Machine-learning estimates, not calculations

Task: estimate the ML-DFT-HSE06 result for Be on Si's site next to Cu on Si's site in 4H-SiC (space group P63mc) (remark: shallow levels aren't counted).
Answer: (-4/-3) thermodynamic transition level above the valence band edge 2.3 eV

Q: What does surrogate DFT-HSE06 give for a carbon–strontium defect pair (C_B–Sr_B) in BN (boron nitride) (space group F-43m)?
A: The pair binding energy ((C_B-Sr_B)⁰ formed from C_B⁺¹ + Sr_B⁻¹, energy cost of separating the pair) is 1.36 eV.

Q: What does ML-predicted DFT-HSE06 give for a vacancy of N next to interstitial Na in beta-Si3N4 (space group P63/m) (remark: shallow levels aren't counted)?
A: The acceptor ionization energy (-1/0) is 3.92 eV.

Task: estimate the estimated DFT-HSE06 result for a nitrogen–fluorine defect pair (N_C–F_i) in C (carbon) (space group Fd-3m) (remark: shallow levels aren't counted).
Answer: (-2/-1) thermodynamic transition level above the valence band edge 5.21 eV

Task: estimate the surrogate DFT-HSE06 result for N on O's site next to Y on Zr's site in HfZrO4 (space group Pc) (an ordered alloy) (remark: shallow levels aren't counted).
Answer: (+1/+2) thermodynamic transition level above the valence band edge 1.85 eV

Q: What does ML-DFT-HSE06 give for Si on W's site next to a vacancy of W in 2H-WS2 (space group P63/mmc)?
A: The pair binding energy ((Si_W-V_W)⁰ formed from Si_W⁰ + V_W⁰, energy cost of separating the pair) is 0.88 eV.

Q: What does ML-estimated DFT-HSE06 give for a silicon dopant on an oxygen site paired with a vanadium interstitial defect in baddeleyite (zirconia) (remark: shallow levels aren't counted)?
A: The (+5/+6) thermodynamic transition level above the valence band edge is 2.19 eV.

Q: What does ML-DFT-HSE06 give for an yttrium–aluminum defect pair (Y_Al–Al_i) in corundum (alumina) (remark: shallow levels aren't counted)?
A: The (+2/+3) thermodynamic transition level above the valence band edge is 5.76 eV.

Task: estimate the ML-DFT-r2SCAN result for Fe migration by the interstitial mechanism in ZnSe (space group F-43m) (zinc-blende, charge +1).
Answer: migration barrier 0.38 eV

Q: What does ML-DFT-HSE06 give for a carbon–manganese defect pair (C_Si–Mn_i) in Si (silicon)?
A: The pair binding energy (neutral defects, energy cost of separating the pair) is 0.19 eV.

Q: What does ML-predicted DFT-HSE06 give for an yttrium–fluorine defect pair (Y_Hf–F_i) in o-hafnium oxide (space group Pca2_1) (remark: shallow levels aren't counted)?
A: The acceptor ionization energy (-1/0) is 1.18 eV.

Q: What does surrogate DFT-HSE06 give for a calcium–chlorine defect pair (Ca_Ga–Cl_i) in GaN (gallium nitride)?
A: The pair binding energy ((Ca_Ga-Cl_i)⁻² formed from Ca_Ga⁻¹ + Cl_i⁻¹, energy cost of separating the pair) is 0.24 eV.

Q: What does ML-predicted DFT-HSE06 give for As on Al's site next to Zr on Al's site in rhombohedral LaAlO3 (space group R-3c) (remark: shallow levels aren't counted)?
A: The (+1/+3) thermodynamic transition level above the valence band edge is 3.23 eV.

Task: estimate the ML-DFT-HSE06 result for a gallium–tin defect pair (Ga_Mg–Sn_Mg) in MgO (magnesium oxide).
Answer: pair binding energy ((Ga_Mg-Sn_Mg)⁻¹ formed from Ga_Mg⁻¹ + Sn_Mg⁰, energy cost of separating the pair) 0.46 eV

Task: estimate the ML-DFT-r2SCAN result for vacancy-assisted diffusion of substitutional gold on nitrogen sites in TiN (titanium nitride).
Answer: migration barrier 3.61 eV

Q: What does estimated DFT-HSE06 give for an indium–carbon defect pair (In_Sr–C_i) in tetragonal strontium titanate (space group I4/mcm) (remark: shallow levels aren't counted)?
A: The (+3/+5) thermodynamic transition level above the valence band edge is 2 eV.

Task: estimate the ML-estimated DFT-HSE06 result for a vacancy of O next to interstitial Li in wurtzite BeO (space group P63mc).
Answer: pair binding energy (neutral defects, energy cost of separating the pair) 3.28 eV

Task: estimate the surrogate DFT-HSE06 result for a carbon–lutetium defect pair (C_O–Lu_Si) in alpha-quartz silica (remark: shallow levels aren't counted).
Answer: acceptor ionization energy (-1/0) 4.65 eV

Q: What does ML-predicted DFT-HSE06 give for a calcium–scandium defect pair (Ca_Ga–Sc_Ga) in GaP (gallium phosphide)?
A: The pair binding energy (neutral defects, energy cost of separating the pair) is -0.02 eV.

Q: What does ML-estimated DFT-HSE06 give for Ti on Ga's site next to interstitial As in zinc-blende GaAs (space group F-43m)?
A: The pair binding energy ((Ti_Ga-As_i)⁻¹ formed from Ti_Ga⁰ + As_i⁻¹, energy cost of separating the pair) is 0.79 eV.

Task: estimate the ML-predicted DFT-HSE06 result for a beryllium–gallium defect pair (Be_In–Ga_In) in bixbyite indium oxide.
Answer: pair binding energy (neutral defects, energy cost of separating the pair) 0.12 eV

Q: What does ML-DFT-r2SCAN give for cobalt hopping between interstitial positions in Si2N2O (disilicon dinitride oxide) (space group Cmc2_1) (orthorhombic, 3+ charge state)?
A: The migration barrier is 0.7 eV.

Task: estimate the estimated DFT-HSE06 result for a carbon–nitrogen defect pair (C_Si–N_O) in zircon-type hafnium silicate (remark: shallow levels aren't counted).
Answer: (0/+1) thermodynamic transition level above the valence band edge 2.27 eV

Q: What does ML-estimated DFT-HSE06 give for a cerium–lithium defect pair (Ce_O–Li_Ce) in ceria (CeO2)?
A: The pair binding energy ((Ce_O-Li_Ce)⁺⁶ formed from Ce_O⁺⁶ + Li_Ce⁰, energy cost of separating the pair) is 4.34 eV.

Q: What does ML-predicted DFT-HSE06 give for F on O's site next to interstitial Ni in β-Ga2O3 (space group C2/m) (remark: shallow levels aren't counted)?
A: The (+1/+2) thermodynamic transition level above the valence band edge is 2.71 eV.

Q: What does estimated DFT-HSE06 give for F on As's site next to interstitial H in zinc-blende AlAs (space group F-43m)?
A: The pair binding energy ((F_As-H_i)⁻¹ formed from F_As⁰ + H_i⁻¹, energy cost of separating the pair) is 1.18 eV.

Task: estimate the ML-estimated DFT-HSE06 result for vacancy-assisted diffusion of substitutional oxygen on tellurium sites in ZnTe (zinc telluride) (neutral charge state).
Answer: migration barrier 2.11 eV

Q: What does ML-DFT-HSE06 give for a silver–magnesium defect pair (Ag_Sn–Mg_Sn) in rutile tin dioxide (space group P4_2/mnm)?
A: The pair binding energy (Fermi energy at mid-gap, energy cost of separating the pair) is 0.7 eV.

Q: What does surrogate DFT-r2SCAN give for vacancy-assisted diffusion of substitutional tantalum on scandium sites in Sc2O3 (scandium oxide) (space group Ia-3) (bixbyite, 2- charge state)?
A: The migration barrier is 3.37 eV.

Task: estimate the ML-estimated DFT-HSE06 result for a phosphorus–manganese defect pair (P_Ge–Mn_i) in Ge (germanium).
Answer: pair binding energy (Fermi energy at the valence band edge, energy cost of separating the pair) -0.41 eV

Q: What does ML-DFT-r2SCAN give for Sn migration by the vacancy mechanism in Ag (space group Fm-3m) (fcc, on Ag's site, paired with a vacancy of Ag)?
A: The migration barrier is 0.62 eV.

Q: What does ML-DFT-HSE06 give for a tin–silicon defect pair (Sn_Zr–Si_i) in zircon (ZrSiO4) (remark: shallow levels aren't counted)?
A: The (-2/0) thermodynamic transition level above the valence band edge is 5.48 eV.